These calculated values have been blurred a little, so none is exact

crystal; symmetry; case; functional; remark; result
Cu2O; Pn-3m; interstitial gold diffusion, cuprite, charge +1; approximate r2SCAN; The lowest form's or the saddle's largest moves, in the smaller cell and then in HSE06, add up to over 0.8 Å, so HSE06's value is less sure; activation energy for migration (in all three dimensions) 0.68 eV
SiC; F-43m; migration of interstitial S, 3C, charge +2; approximate r2SCAN; -; activation energy for migration (in all three dimensions) 2.31 eV
ZnTe; F-43m; Na on interstitial sites in the +1 charge state, zinc-blende; approximate r2SCAN; -; migration barrier (in all three dimensions) 1.05 eV
GaAs; F-43m; -2 state of Si_Ga with a neighbouring V_Ga, zinc-blende; approximate r2SCAN; -; migration barrier (in all three dimensions) 2.24 eV
β-Ga2O3; -; interstitial Ti atoms [+4]; approximate r2SCAN; -; migration energy (along [0 0 1]) 0.55 eV
ZrN; -; vacancy-mediated As_N (V_N partner), rock-salt; approximate r2SCAN; -; rate-limiting migration barrier (in all three dimensions) 3.35 eV